Machine-learning estimates, not calculations

1. hexagonal TiB₂ (0001)/tetragonal BiOF (001) interface: ML-predicted r2SCAN+rVV10 (remark: this method failed a lab check: work of separation) work of separation per unit area 2.64 J/m²
2. cubic ZrRu (111)/orthorhombic TlI (001) interface: ML-predicted r2SCAN+rVV10 (remark: this method failed a lab check: work of separation) work of separation per unit area 1.63 J/m²
3. P-31m CdAs2O6(10-10) on P213 OsSi(100): ML-predicted r2SCAN+rVV10 work of separation per unit area 3.8 J/m²
4. interface between TiAl (101) and ZnO (101̄0): ML-predicted r2SCAN+rVV10 (remark: this method failed a lab check: a work of adhesion's change between two substrates) interface separation energy 2.35 J/m²
5. pyrochlore Ca₂Ta₂O₇ (110)/cuprite Cu₂O (110) interface: ML-predicted r2SCAN+rVV10 work of separation per unit area 1.33 J/m²
6. orthorhombic TiGe₂ (111)/hexagonal Pt₂Si₃ (101̄0) interface: ML-predicted r2SCAN+rVV10 work of separation per unit area 1.8 J/m²
7. tetragonal NbTe₄ (100)/cubic MgTe₂ (110) interface: ML-predicted r2SCAN+rVV10 (remark: this method failed a lab check: work of separation) work of separation per unit area 0.41 J/m²
8. hexagonal LaZn₅ (101̄0)/rhombohedral Pt₃Te₄ (0001) interface: ML-predicted r2SCAN+rVV10 work of separation per unit area 1.44 J/m²
9. Pm-3m TbMg(100) on Fm-3m ThP(100): ML-predicted r2SCAN+rVV10 work of separation per unit area 1.85 J/m²
10. Pnnm CrB4(001) on P63/mmc InSe(0001): ML-predicted r2SCAN+rVV10 (remark: this method failed a lab check: work of separation) work of separation per unit area 0.85 J/m²
11. Pm-3m TiRu(110) on P-62m Pd2Ge(11-21): ML-predicted r2SCAN+rVV10 work of separation per unit area 3.76 J/m²
12. bcc Ta (110)/cubic Laves phase PrPt₂ (111) interface: ML-predicted r2SCAN+rVV10 work of separation per unit area 3.67 J/m²
13. cubic YB₁₂ (111)/hexagonal BeO (0001)A interface: ML-predicted r2SCAN+rVV10 (remark: this method failed a lab check: work of separation) work of separation per unit area 3.17 J/m²
14. cubic Mg₃NF₃ (100)/rhombohedral RbLuSe₂ (0001) interface: ML-predicted r2SCAN+rVV10 work of separation per unit area 0.22 J/m²
15. interface between Zr (0001) and MgF₂ (100): ML-predicted r2SCAN+rVV10 (remark: this method failed a lab check: a work of adhesion's change between two substrates) interface separation energy 0.86 J/m²
16. AgMg(110) on Pd2Si(10−11) (Fe2P structure): ML-predicted r2SCAN+rVV10 (remark: this method has passed no lab check, and failed one on pairs that react) interface separation energy 2.3 J/m²
17. hexagonal CdSe (101̄0)/cubic CaTe (100) interface: ML-predicted r2SCAN+rVV10 work of separation per unit area 0.45 J/m²
18. hexagonal TaB₂ (0001)/cubic SrF₂ (111) interface: ML-predicted r2SCAN+rVV10 (remark: this method failed a lab check: work of separation) work of separation per unit area 0.63 J/m²
19. tetragonal ScVO₄ (101)/orthorhombic SrHfO₃ (001) interface: ML-predicted r2SCAN+rVV10 work of separation per unit area 1.63 J/m²
20. tetragonal Fe₂B (101)/tetragonal TaP (103) interface: ML-predicted r2SCAN+rVV10 work of separation per unit area 3.07 J/m²
21. interface between NiAl (110) and HfSi (111): ML-predicted r2SCAN+rVV10 (remark: this method has passed no lab check, and failed one on pairs that react) interface separation energy 2.85 J/m²
22. Rh(001) on B-ended HfB2(0001) (aluminium diboride structure): ML-predicted r2SCAN+rVV10 (remark: this method has passed no lab check, and failed one on pairs that react) interface separation energy 5.66 J/m²
23. F-43m GaP(110) on Cmc21 SrBi2Ta2O9(100): ML-predicted r2SCAN+rVV10 work of separation per unit area 0.95 J/m²
24. B2 TiTc (100)/pyrochlore Gd₂Ti₂O₇ (100) interface: ML-predicted r2SCAN+rVV10 (remark: this method failed a lab check: work of separation) work of separation per unit area 1.77 J/m²